formula, space group, case, functional, remark, result
PbS (100) (Fm-3m)/Zr (0001) (P6_3/mmc) interface, -, -, ML-r²SCAN+rVV10, this method failed a lab check, work of separation per unit area 2.81 J m⁻²
monoclinic Al2Cd3Sn3Te6Se, C2, "neutral vacancy on the Te sublattice, Te-rich", ML-r²SCAN+rVV10, -, formation energy E_f 2.33 eV
In0.125Ga0.875N/In0.3125Ga0.6875N on GaN(0001), -, -, ML-HSE06+SOC, this method failed a lab check, valence band offset (In0.125Ga0.875N relative to In0.3125Ga0.6875N) -0.20 eV
3C-SiC channel with an amorphous Nb0.7Ba0.3O2.05 dielectric, -, -, ML-r²SCAN with hybrid band edges, a learned potential made the glass; this method failed a lab check, conduction band offset (Nb0.7Ba0.3O2.05 relative to 3C-SiC) 1.43 eV
amorphous In76Ga17Al7 oxide, -, -, ML-r²SCAN+rVV10, a learned potential made the glass, elastic modulus 111 GPa
cubic Ca6La2O, Fm-3m, "O vacancy (V_O) diffusion, path: the easiest", ML-r²SCAN on a learned potential's paths, -, diffusion energy barrier 2.37 eV
amorphous Co94Al6 oxide, -, -, ML-r²SCAN, a learned potential made the glass, static dielectric constant ε_0 13.3
La3Mo4S16F, P-1, F vacancy, ML-r²SCAN with HSE06 band edges, further charges may be stable, (+/0) CTL above the VBM 1.40 eV